Neural-network predictions for possibly hypothetical materials (not first-principles results):

PaTi4Ni (P4/mmm) by ML-r2SCAN => imaginary dielectric function ε2 (interband only) at 2 eV 25.1
AlBO₂Te (No. 36) by ML-r2SCAN => magnitude of the hydrostatic piezoelectric coefficient dh 1.06 pC/N
BaNi₃Ge₂ (No. 194) by ML-r2SCAN => minimum unscreened plasma frequency 1.49 eV
Nb4Fe4Ag3IrRu4 (Pmmm) by ML-r2SCAN => minimum unscreened plasma frequency 2.13 eV
AgInSi₂O₆ (No. 4) by ML-r2SCAN => bulk modulus (K) 97 GPa
SrHf₂F₁₀ (No. 15) by ML-HSE06 => estimated direct band gap 9.07 eV
Ra₂PtO₃ (No. 15) by ML-r2SCAN+U => single-crystal elastic constant C12 60 GPa
Ca₂InCr₃S₈ (No. 166) by ML-r2SCAN => lattice vibrational free energy at 100 K 39.4 meV per atom
Sr₂NiHfO₆ (No. 225) by ML-r2SCAN+U and HSE06 => sum of IR intensities 12466 km/mol
LaZnPSe (No. 166) by ML-r2SCAN+rVV10 => width of the largest phonon bandgap 25 cm-1
CaCu₂SnS₄ (No. 152), (101̄1) surface plane by ML-r2SCAN => estimated band gap energy at the crystal face 0.59 eV
KAgPbF₆ (No. 6) by ML-r2SCAN shifted to the HSE06 gap => refractive index n (λ = 589 nm) 1.67
Au₅InTe (No. 123) by ML-r2SCAN => imaginary relative permittivity (2nk) at 633 nm 14.1
Sc₆P₂Cu₃Se (No. 12) by ML-r2SCAN => total DOS at the Fermi energy calculated with SOC 0.580 per eV per atom
CdAl2SeS3 (P1) by ML-r2SCAN+SOC => spin-orbit-induced spin splitting in the conduction band 0.0 meV
Pr₄S₃Se₃ (No. 160), 300 K by ML-r2SCAN+rVV10 => volumetric heat capacity at constant volume 1.52 MJ/(m³ K)
Co₃Ge₇ (No. 229) by ML-r2SCAN => imaginary dielectric function ε2 (interband only) at 5 eV 14.3
BaAg2HfS4 (I222) by ML-HSE06 => refractive index n 2.37
Ga₃AlP₄ (No. 121), chromium on the gallium site (Cr_Ga) by ML-HSE06 (remark: further charges may be stable) => (1+/0) donor level below the conduction band 1.82 eV
BInTeO6 (P312) by ML-r2SCAN => mn* parallel to the (001) plane 0.35 mₑ
Co₅Ir (No. 38) by ML-r2SCAN => cohesion energy 5.06 eV atom⁻¹
Zr₃GeO₈ (No. 71) by ML-r2SCAN => binding energy of the electron polaron 227 meV
Y₃LiO₇ (No. 20) by ML-r2SCAN+U => atomic volume 12.1 Å³ per atom
NiMg₃GeN₄ (No. 8) by ML-r2SCAN => estimated direct band gap 0.46 eV